| compound | method | valence band offset (BeTe relative to AlNbO$_{4}$) [eV] |
|---|---|---|
| BeTe(111)B on AlNbO$_{4}$(110) | ML-r2SCAN+rVV10 with HSE06 band edges | 3.75 |